Surrogate-model predictions

crystal; method; remark; ideal work of separation [J/m2]
orthorhombic CaNb2O4 (100) on a cubic BaSnO3 (110) substrate; ML-r2SCAN+rVV10; -; 1.72
P-31c Ti3O(0001) on Pa-3 PdSb2(111); ML-r2SCAN+rVV10; -; 3.43
P63/mmc NbSe2(0001) on P-31m SrSb2O6(11-20); ML-r2SCAN+rVV10; this method failed a lab check: work of separation; 0.33
Rh (111) bonded to Pd-ended delafossite-type PdCoO2 (0001); ML-r2SCAN+rVV10; this method has passed no lab check, and failed one on pairs that react; 4.67